Hf(0001) on ZnAl2O4(001) (spinel structure) was studied in ML-r2SCAN+rVV10 (remark: this method failed a lab check), where its work of separation equals 1.94 J/m².